Estimates, from a fitted model

Table. ML-estimated Hill shear modulus [GPa].
Si2Te: 21
Mg2Si0.1127Ge0.3773Sn0.5Bi0.01 (Fm-3m): 38
Si0.06Ge0.94O2: 38
Ga0.16Cu2Ge0.84Se3: 22
AgI0.5Cl0.5: 5.3
Ir12Au (P6/mmm): 170
Ge3Zn2: 32
Dy2Al2BaO7: 100
Al2CaSm2S7: 31
Mg2Si0.49Sn0.4Ge0.1Bi0.01: 40
Fe2SmGe10: 59
Cd6Zn5Te11: 18
Sr3LaY6Al7O24: 110
AlTb2Sb2P: 38
SiC0.8644Ni0.1525B0.015: 130
BaNi2As1.9P0.1 (I4/mmm): 30